Surrogate-model predictions (not calculations):

[ML-r²SCAN] Hg4TiSr (space group No. 51): lowest volume plasmon energy Ep = 10.0 eV
[ML-r²SCAN] Ac3PdCu2In3 (space group P-62m): lowest volume plasmon energy Ep = 11.7 eV
[ML-r²SCAN] ZnRhGa2 (space group P21/c): lowest volume plasmon energy Ep = 15.5 eV
[ML-r²SCAN] PtLaCaGe3 (space group No. 69): lowest volume plasmon energy Ep = 13.8 eV
[ML-r²SCAN] PtCoAl6Be2 (space group No. 157): lowest volume plasmon energy Ep = 17.7 eV
[ML-r²SCAN] Ir7MoInAlSc2 (space group No. 166): lowest volume plasmon energy Ep = 15.8 eV
[ML-r²SCAN] Zn11CaSr (space group No. 12): lowest volume plasmon energy Ep = 11.6 eV
[ML-r²SCAN] Nb4TiC4 (space group No. 12): lowest volume plasmon energy Ep = 22.2 eV
[ML-r²SCAN] SrY4HfIr18 (space group R-3m): lowest volume plasmon energy Ep = 14.9 eV
[ML-r²SCAN] Sr2Cu3Al (space group P63/mmc): lowest volume plasmon energy Ep = 10.8 eV
[ML-r²SCAN] Pd3NiBa2Sb4 (space group No. 115): lowest volume plasmon energy Ep = 12.1 eV
[ML-r²SCAN] SrSCu2 (space group No. 123): lowest volume plasmon energy Ep = 10.4 eV
[ML-r²SCAN] AlRu3Sr2Si4 (space group No. 115): lowest volume plasmon energy Ep = 16.5 eV
[ML-r²SCAN] ScHfCu2Ge2 (space group P3m1): lowest volume plasmon energy Ep = 16.6 eV
[ML-r²SCAN] GaCaAs (space group No. 63): lowest volume plasmon energy Ep = 13.4 eV
[ML-r²SCAN] Y5AsP3 (space group No. 8): lowest volume plasmon energy Ep = 16.1 eV
[ML-r²SCAN] Mg2YZr2 (space group No. 65): lowest volume plasmon energy Ep = 13.0 eV
[ML-r²SCAN] GaTa2Hf4C5 (space group No. 194): lowest volume plasmon energy Ep = 21.0 eV
[ML-r²SCAN] Hf2B3 (space group No. 63): lowest volume plasmon energy Ep = 21.8 eV
[ML-r²SCAN] RuMn3S6 (space group No. 148): lowest volume plasmon energy Ep = 20.9 eV
[ML-r²SCAN] Au2YLa (space group No. 123): lowest volume plasmon energy Ep = 11.4 eV
[ML-r²SCAN] Sc5AsS4 (space group No. 71): lowest volume plasmon energy Ep = 5.0 eV
[ML-r²SCAN] In7Sc5Ba (space group No. 12): lowest volume plasmon energy Ep = 12.0 eV
[ML-r²SCAN] CaMg4Zn2 (space group R-3m): lowest volume plasmon energy Ep = 10.9 eV